Estimated by a model fitted to DFT

- diamond (C), Ti$_\text{C}$-O$_\text{C}$ associate: surrogate HSE06 (remark: shallow levels aren't counted) E(1+/0) - E$_{VBM}$ 1.71 eV
- alpha-quartz SiO$_{2}$, K$_\text{Si}$-F$_\text{O}$ associate: surrogate HSE06 (remark: shallow levels aren't counted) E(0/1-) - E$_{VBM}$ 2.29 eV
- 4H-SiC in P63mc, B on C's site next to Pt on C's site: ML-HSE06 (remark: shallow levels aren't counted) E(3+/2+) - E$_{VBM}$ 0.4 eV
- zinc-blende InP in F-43m, Ca on In's site next to Cd on In's site: ML-HSE06 (remark: shallow levels aren't counted) E(0/1-) - E$_{VBM}$ 0.1 eV
- diamond cubic Si in Fd-3m, O on Si's site next to interstitial Fe: ML-predicted HSE06 (remark: shallow levels aren't counted) E(1+/0) - E$_{VBM}$ 0.41 eV
- monoclinic ZrO2 in P21/c, Li on Zr's site next to Sr on Zr's site: ML-estimated HSE06 (remark: shallow levels aren't counted) E(3-/5-) - E$_{VBM}$ 2.55 eV
- rutile SnO$_{2}$ in P4$_{2}$/mnm, No. 136, Be$_\text{Sn}$-Be$_\text{Sn}$ associate: surrogate HSE06 (remark: shallow levels aren't counted) E(2+/1+) - E$_{VBM}$ 0.12 eV
- monoclinic HfO$_{2}$ in P2$_{1}$/c, No. 14, N$_\text{i}$-Li$_\text{Hf}$ associate: estimated HSE06 (remark: shallow levels aren't counted) E(3+/2+) - E$_{VBM}$ 0.51 eV